Sr2InAlO5 [P63/mmc], V_O migration, ion charge: -2, path: the easiest by ML-HSE06 on a learned potential's paths → migration barrier 0.59 eV
Nb3Mn8Fe [P3m1], Nb migration by the vacancy mechanism, path: the easiest by ML-r²SCAN on a learned potential's paths → migration barrier 1.67 eV
In3Ga2 [P4132], In migration by the interstitial mechanism, path: the easiest by ML-r²SCAN on a learned potential's paths → migration barrier 0.08 eV
CaGeS3 [P212121], V_Ca migration, ion charge: 2, path: the easiest by ML-HSE06 on a learned potential's paths → migration barrier 0.78 eV
La2HfSe5 [Pnma], V_La migration, ion charge: 1, path: the easiest by ML-r²SCAN on a learned potential's paths → migration barrier 1.67 eV
CsLiTe [P4/nmm], V_Li migration, ion charge: 1, path: the easiest by ML-r²SCAN+rVV10 on a learned potential's paths → migration barrier 0.63 eV
Ti5B6 [Cmmm], B migration by the vacancy mechanism, path: the easiest by ML-r²SCAN on a learned potential's paths → migration barrier 1.60 eV
NiPoO3 [R-3], Ni migration by the interstitial mechanism, charge: 2, path: the easiest by ML-r²SCAN+U on a learned potential's paths → migration barrier 1.87 eV
Li4BiNiO6 [C2], V_Bi migration, ion charge: 2, path: the easiest by ML-HSE06 on a learned potential's paths → migration barrier 1.70 eV
Fr2NaAsO4 [P21/m], Fr migration by the interstitial mechanism, charge: 2, path: the easiest by ML-HSE06 on a learned potential's paths → migration barrier 0.07 eV
Ra5Ta4O15 [P-3m1], V_O migration, ion charge: -2, path: the easiest by ML-r²SCAN on a learned potential's paths → migration barrier 1.28 eV
WRe3C2 [P3m1], V_W migration, path: the easiest by ML-r²SCAN on a learned potential's paths → migration barrier 3.81 eV
CdNiO2 [Cmcm], V_Cd migration, ion charge: 2, path: the easiest by ML-HSE06 on a learned potential's paths → migration barrier 0.74 eV
YHf3N5 [P63/mmc], V_N migration, ion charge: -3, path: the easiest by ML-r²SCAN on a learned potential's paths → migration barrier 1.74 eV
LaZn [Cmcm], migration of the Zn interstitial, path: the easiest by ML-r²SCAN on a learned potential's paths → migration barrier 0.21 eV
BaV3O8 [P21/m], Vac_Ba migration, ion charge: 2, path: the easiest by ML-HSE06 on a learned potential's paths → migration barrier 1.59 eV
CaFeSn2O6 [P42/nmc], V_Sn migration, ion charge: 2, path: the easiest by ML-HSE06 on a learned potential's paths → migration barrier 2.12 eV
Mg6PdO8 [Fm-3m], migration of the Mg interstitial, ion charge: 2, path: the easiest by ML-r²SCAN on a learned potential's paths → migration barrier 2.60 eV
MgBeSi2P4 [C2], V_P migration, path: the easiest by ML-HSE06 on a learned potential's paths → migration barrier 1.18 eV
Sr4CaPbSe6 [Fmmm], V_Ca migration, ion charge: 2, path: the easiest by ML-HSE06 on a learned potential's paths → migration barrier 2.20 eV
Eu4TeBr6 [P63mc], V_Eu migration, ion charge: 2, path: the easiest by ML-r²SCAN+rVV10 on a learned potential's paths → migration barrier 1.61 eV
NaVS2 [R3m], S migration by the vacancy mechanism, charge: -2, path: the easiest by ML-HSE06 on a learned potential's paths → migration barrier 0.92 eV
CsDyHgTe3 [Cmcm], V_Dy migration, ion charge: 2, path: the easiest by ML-r²SCAN on a learned potential's paths → migration barrier 1.65 eV
Rb2Te2Rh2Se2S5 [R3m], V_S migration, ion charge: -2, path: the easiest by ML-HSE06 on a learned potential's paths → migration barrier 0.97 eV